## Ca$_2$Si$_3$As$_5$P (1 0 0) [P2$_1$/c], from the bulk band edges
ML-DFT-r2SCAN results
VBM depth below vacuum: 4.32 eV

## Cs$_2$KNaS$_2$ [Ibam]
ML-r2SCAN+rVV10 results
electron effective mass m*: 0.35 m_0

## AgNbO3/CaTiO3 on SrTiO3(001)
an ML model of a dielectric-dependent hybrid+SOC results
remark: this method failed a lab check
VBM of the first layer relative to the second layer: 0.88 eV

## Ag$_3$Mo$_2$O$_{10}$ [P2$_1$/c]
ML-DFT-r2SCAN results
electron effective mass m*: 3.5 m_0